Estimates for ideal, clean interfaces

Crystal & Theory & Remark & Ideal work of separation [J m⁻²] \\
\hline
lead(001)–BaO-terminated barium zirconate (001) (cubic perovskite type) interface & ML-r²SCAN+rVV10 & this method failed a lab check: a work of adhesion's change between two substrates & 0.49 \\
orthorhombic iridium monosilicide (101) on top of cubic lead sulfide (100) & ML-r²SCAN+rVV10 & this method failed a lab check: work of separation & 1.31 \\
Fm-3m Cu(111) on I4/mcm W2B(101) & ML-r²SCAN+rVV10 & - & 3.84 \\
hexagonal zirconium diboride (101̄1) on top of cubic cadmium telluride (111)B & ML-r²SCAN+rVV10 & this method failed a lab check: work of separation & 1.46 \\